| formula | functional | interfacial energy [J/m2] |
|---|---|---|
| HfGe on 6H-SiC(0001) | ML-r²SCAN | 1.87 |
| YRh$_5$ on a Si (110) substrate | ML-r²SCAN | -3.32 |
| Ni$_3$Sn$_4$ on an AlAs (001) substrate | ML-r²SCAN | 0.99 |
| LaPd$_3$ on a Si (100) substrate, with Te segregated at the interface | ML-r²SCAN | -0.05 |